The following values are all machine-learning estimates of the named functional's results, rather than calculations or measurements. Some random noise has been added.

For the Cr(110)/MgO(110) (rock salt structure) stack with 8.0 hydrogen atoms per square nanometre between the layers (remark: this method failed a lab check: a work of adhesion's change between two substrates), ML-estimated r2SCAN+rVV10 gives the relaxed film-substrate work of separation as 1.6 J/m^2.
Question: For the Ir(111)/KCl(001) (rock salt structure) junction incorporating 9.3e14 carbon atoms per square centimetre (remark: this method failed a lab check: a work of adhesion's change between two substrates), what is the interfacial work of separation (both surfaces relaxed, impurity retained by the one that binds it more strongly) in ML-estimated r2SCAN+rVV10? Answer: 0.41 J/m^2.
Entry for the interface between Be(0001) and YB2(10-11) (aluminium diboride structure) containing an amount of carbon equivalent to 0.28 ML (remark: not checked against measurements): ML-estimated r2SCAN relaxed work of separation = about 2.19 J/m^2.
In this work, the impurity-modified work of separation for the Rh(111)/SiO2(111) (α-cristobalite structure) boundary decorated with fluorine at a coverage of 0.12 ML (remark: this method failed a lab check: a work of adhesion's change between two substrates) at the ML-estimated r2SCAN+rVV10 level is 1.0 J/m^2.
Evaluating the relaxed film-substrate work of separation for the Cu(001)/Sb2O3(100) (valentinite structure) junction incorporating phosphorus at 0.57 monolayer coverage (remark: not checked against measurements) with ML-estimated r2SCAN gives about 0.2 J/m^2.
ML-estimated r2SCAN+rVV10 puts the relaxed work of separation (impurity left on the energetically preferred surface) for CuZn(110) in contact with Mo2C(111) (ζ-Fe2N structure) across an interface containing 5.4 atoms of hydrogen per square nanometre (remark: this method has passed no lab check, and failed one on pairs that react) at 2.2 J/m^2.
We report the ML-estimated r2SCAN+rVV10 interfacial work of separation for Au(111) on PdSi(111) (MnP structure) with 1/2 ML of chlorine between them (remark: this method has passed no lab check, and failed one on pairs that react) as 0.4 J/m^2.
Based on ML-estimated r2SCAN+rVV10, the relaxed separation work (lower of the values for leaving the impurity on the film or on the substrate) for Sn(100) on HfGeO4(001) (scheelite structure) with an amount of sulfur equivalent to 0.20 ML where the two meet (remark: this method failed a lab check: a work of adhesion's change between two substrates) is estimated at 0.4 J/m^2.
Property: work of separation (relaxed, with the impurity staying on whichever surface gives the lower energy); system: the Ga(010)/TaB(111) (CrB structure) boundary decorated with 1.2e15 atoms/cm² of fluorine (remark: this method has passed no lab check, and failed one on pairs that react); ML-estimated r2SCAN+rVV10 value: 1.23 J/m^2.
